Output of a DFT surrogate for known or invented materials (not first-principles results)

We ran ML-r2SCAN with HSE06 band edges on α-FeSi2 in contact with GaAs(110) (remark: this method failed a lab check) and found that its Schottky barrier to the conduction band is 0.58 eV.